Machine-learning estimates, not calculations

NiSi(111)/Au(110) | surrogate r2SCAN+rVV10 | work of separation: 2.7 J m-2
VIr3(100)/CaGeN2(001) | surrogate r2SCAN+rVV10 (remark: this method failed a lab check: work of separation) | work of separation: 3.8 J m-2